Formula & Theory & Remark & Young's modulus [GPa] \\
\hline
amorphous Ca44H17N22Sc17 at 2.071 g/cm³ & ML-r2SCAN+rVV10 & a learned potential made the glass & 46.8 \\